The ML-estimated shear modulus of NdN2O2 is 33.1 gigapascals.
Recall: the ML-estimated shear modulus of NiAl2 is 56 GPa.
A: AlY6SiC4 has an ML-estimated shear modulus of 55 gigapascals.